Machine-learning estimates, not calculations

Calculations on C2/m TaSb2(10-1) on P-3m1 SrMg2Bi2(10-11) with surrogate r2SCAN+rVV10 (remark: this method failed a lab check: work of separation) yield a work of separation of 0.6 J/m².
Calculations on cubic SrHg(111) grown on cubic TiIr3(111) with surrogate r2SCAN+rVV10 yield a work of separation of 2.6 J/m².
With surrogate r2SCAN+rVV10, we obtain for cubic V3Si(110) grown on orthorhombic Nb2B3(010) a work of separation of 4.8 J/m².
With surrogate r2SCAN+rVV10, we obtain for cubic BaSnO3(100) grown on orthorhombic BiInO3(110) a work of separation of 1.4 J/m².
Calculations on C2/c Cu6Sn5(001) on Pm-3m TmMg(100) with surrogate r2SCAN+rVV10 yield a work of separation of 2.8 J/m².
With surrogate r2SCAN+rVV10, we obtain for Fm-3m Fe3Al(100) on Pm-3m BaSnO3(100) (remark: this method failed a lab check: work of separation) a work of separation of 3 J/m².
With surrogate r2SCAN+rVV10, we obtain for pyrite-type PdAs2(110) grown on tetragonal CdSnAs2(110) (remark: this method failed a lab check: work of separation) a work of separation of 1.2 J/m².
With surrogate r2SCAN+rVV10, we obtain for hexagonal NiSb(0001) grown on hexagonal Pt2Si3(0001) a work of separation of 3.9 J/m².
With surrogate r2SCAN+rVV10, we obtain for P63/mmc V2GaC(0001) on I-42d AgGaS2(101) (remark: this method failed a lab check: work of separation) a work of separation of 3 J/m².
With surrogate r2SCAN+rVV10, we obtain for tetragonal BaS3(100) grown on orthorhombic KAuO2(011) a work of separation of 0.8 J/m².
Calculations on hexagonal TiB2(0001) grown on orthorhombic NiSi(001) with surrogate r2SCAN+rVV10 yield a work of separation of 4.5 J/m².
With surrogate r2SCAN+rVV10, we obtain for B2 ErMg(110) grown on cubic Nb3Sn(110) a work of separation of 3.1 J/m².
With surrogate r2SCAN+rVV10, we obtain for rhombohedral Bi(0001) grown on rhombohedral RbYS2(10-14) (remark: this method failed a lab check: work of separation) a work of separation of 0.3 J/m².
Calculations on P4/mmm Ba2Nb5O9(001) on R32 Ni3Se2(10-11) with surrogate r2SCAN+rVV10 yield a work of separation of 1.3 J/m².
Calculations on hexagonal Zr5Al3C(10-10) grown on cubic Cs2PtCl6(110) with surrogate r2SCAN+rVV10 (remark: this method failed a lab check: work of separation) yield a work of separation of 1.7 J/m².
Calculations on cubic ZnGa2O4(110) grown on tetragonal Cu2ZnSiTe4(110) with surrogate r2SCAN+rVV10 yield a work of separation of 0.9 J/m².
With surrogate r2SCAN+rVV10, we obtain for I4/mcm Zr2Ni(110) on Pm-3m TmTl(111) a work of separation of 3.2 J/m².
With surrogate r2SCAN+rVV10, we obtain for C2/m NbAs2(001) on Fm-3m CaF2(110) (remark: this method failed a lab check: work of separation) a work of separation of 0.9 J/m².
Calculations on cementite-type Cr3C(001) grown on fcc Pt(111) with surrogate r2SCAN+rVV10 yield a work of separation of 5.8 J/m².
Calculations on Pmn21 Cu2MgSiS4(110) on Fm-3m BaS(100) with surrogate r2SCAN+rVV10 yield a work of separation of 0.5 J/m².
Calculations on tetragonal CoSn2(110) grown on hexagonal BeO(10-10) with surrogate r2SCAN+rVV10 (remark: this method failed a lab check: work of separation) yield a work of separation of 0.8 J/m².
With surrogate r2SCAN+rVV10, we obtain for fcc Co(111) grown on cubic LaZn(100) a work of separation of 3.2 J/m².
Calculations on tetragonal BaSrTi2O6(100) [perovskite (110)] grown on β-BaCu4S3(011) with surrogate r2SCAN+rVV10 yield a work of separation of 0.7 J/m².
Calculations on orthorhombic PbZrO3(100) grown on tetragonal Cu2S(101) with surrogate r2SCAN+rVV10 yield a work of separation of 1 J/m².